Machine-learning estimates, not calculations

- Ti3AlN(100) (Pm-3m)/NdB6(111) (Pm-3m): estimated r2SCAN+rVV10 ideal work of separation (W_sep) 2.59 J/m2
- TiO2(110) (P42/mnm)/Sr4As2O(110) (I4/mmm): estimated r2SCAN+rVV10 ideal work of separation (W_sep) 1.02 J/m2
- PrMg(111) (Pm-3m)/PrCd(110) (Pm-3m): estimated r2SCAN+rVV10 ideal work of separation (W_sep) 1.9 J/m2
- ZrNi3(0001) (P63/mmc)/HoRh(110) (Pm-3m): estimated r2SCAN+rVV10 ideal work of separation (W_sep) 3.31 J/m2